ML-DFT-r2SCAN predicts that Dy5Nb7Tl3Rh2 (Imm2, No. 44) has a shear modulus of 37.5 GPa.
ML-r2SCAN with hybrid band edges predicts that an a-Ba2In2O5/GaN gate stack (remark: a learned potential made the glass; this method failed a lab check) has a CBO (barrier for electrons) of -0.13 eV.
ML-r2SCAN+rVV10 gives BaF2(110) (Fm-3m) on CsPbCl3(100) (Pm-3m) (remark: this method failed a lab check) an ideal work of separation (W_sep) of 0.46 J m⁻².
ML-DFT-r2SCAN gives a-SiO2 with a largely disordered LaSr overlayer (remark: a learned potential made the glass) a rigid work of separation of 3.54 J m⁻².
ML-DFT-r2SCAN predicts that LaCoC (P2_1/c, No. 14) has a Drude plasma frequency of 1.14 eV.
ML-DFT-r2SCAN gives Sn15.8In8.8Si8.4Ga2.1O64.9 glass (remark: a learned potential made the glass) a DC dielectric constant of 12.0.
ML-r2SCAN+rVV10 with HSE06 band edges gives the LiI(111) (Fm-3m)/B(10-11) (R-3m) heterojunction a valence-band edge of the film above that of the substrate of -2.05 eV.
ML-r2SCAN+rVV10 predicts that the Pd(001)/TiO2(001) (anatase structure) interface (remark: this method failed a lab check) has a separation work of 1.41 J m⁻².
ML-DFT-r2SCAN predicts that Ta21.7Ti5.7Sc2.7O69.8 glass (remark: a learned potential made the glass) has a DC dielectric constant of 20.3.
ML-r2SCAN with HSE06 band edges gives a missing N atom in ThNBr (P4/nmm, No. 129) (remark: further charges may be stable) a (+/0) thermodynamic transition level above the valence band edge of 3.41 eV.
ML-r2SCAN+rVV10 gives InGaO3(11-20) (P6_3/mmc) on MgTi2O5(001) (Cmcm) (remark: this method failed a lab check) an ideal work of separation (W_sep) of 1.64 J m⁻².
ML-DFT-HSE06 gives Mg3(PO4)2 (I-4m2, No. 119) an estimated energy gap of 6.87 eV.